Surrogate-model predictions

P6222 NbSi2(10-10) on Pnma PdSi(111)
functional: ML-r²SCAN+rVV10
work of separation: 3 J m⁻²